Calculated results with some random noise added

According to approximate hybrid DFT (HSE06), Lu on Hf's site next to Sr on Hf's site in monoclinic HfO2 in P21/c (remark: the host may rearrange around Lu_Hf–Sr_Hf(0); the host may rearrange around Lu_Hf–Sr_Hf(-1)) has an acceptor ionization energy (0/-) of 0.8 eV. According to approximate hybrid DFT (HSE06), a vacancy of Zn next to a vacancy of Zn in zinc-blende ZnSe in F-43m (remark: v_Zn–v_Zn can rearrange into a lower defect) has a (3-/4-) charge transition level above the VBM of 2.54 eV. At the approximate hybrid DFT (HSE06) level, the fluorine–vacancy complex (F_O–V_O) in zinc monoxide shows a pair binding energy for EF at the CBM (positive = bound) of -0.17 eV. According to approximate DFT (r2SCAN), the fluorine–vacancy pair moving on the oxygen sublattice in scandium sesquioxide in Ia-3, #206 (bixbyite, charge state +1) (remark: At the highest saddle the closed shell isn't the lowest electronic state) has an energy barrier for three-dimensional migration of 2.31 eV. According to approximate hybrid DFT (HSE06), the calcium–zinc complex (Ca_Al–Zn_Al) in α-aluminum(III) oxide (remark: the host may rearrange around Ca_Al–Zn_Al(+2)) has a pair binding energy for (Ca_Al–Zn_Al)[2+] formed from Ca_Al[+] + Zn_Al[+] (positive = bound) of 0.78 eV. According to approximate hybrid DFT (HSE06), the germanium–chromium complex (Ge_Si–Cr_i) in elemental silicon has a pair binding energy for neutral pair from neutral constituents (positive = bound) of -0.52 eV. According to approximate hybrid DFT (HSE06), As vacancy in zinc-blende GaAs in F-43m (remark: v_As can rearrange into a lower defect) has a (3+/+) charge transition level above the VBM of -0.05 eV. At the approximate hybrid DFT (HSE06) level, the magnesium–vacancy complex (Mg_Ti–V_O) in anatase titanium(IV) oxide shows a pair binding energy for neutral pair from neutral constituents (positive = bound) of 5.94 eV.